Estimates, from a fitted model

ML-estimated bulk modulus B [GPa]:
NiPt4 = 263
K2PtBr5.9Cl0.1 = 14.9
In0.5282Al0.0108Nb3Te4 = 73
Ba2NSbZn (P21/m, monoclinic) = 40.5
Ho0.3Lu0.7VO4 = 141
Cd0.8Mg1.2Si = 58
BeBi6Cr2Se13 = 46.3
YH1.8612F0.0188 = 83
Nb3P4 = 149
As2Ir3 = 227
ZrTa2O7 = 169
Mn0.6Bi0.4Si2 = 91
LiHo4LuO8 = 135
Mo6S8Si = 86
As4F13Na = 15.4
sodium nickel phosphate = 79
Ti0.96Zr0.04H1.96 = 130
LiO4Sn2 = 118
NbO4S3Y3 = 101
IrI3 = 22.8
Co3F5O3Sn = 108
Ba0.25Sr0.75LaFeCuO5.49 = 124
Ag4CdF8Pd = 62
As2SeTe2 = 42.2
InKO8Te3 = 33.3
GeIrSn = 154
Rb0.08Cs0.92Si (Fm-3m, cubic) = 13.6
Ag3Cs2Dy2ErS7 = 46.7
Tb(CuS)3 = 78
AlCuLuPt4V = 195
Al8DyV4 = 116
Ba2C = 19.8